Estimated by a model fitted to DFT

ML-predicted hybrid DFT (HSE06) gives N on O's site next to Sn on Hf's site in monoclinic HfO2 (space group P21/c) a binding energy for Fermi level at the host's own trapped hole's level (energy released on pairing) of 0.23 eV.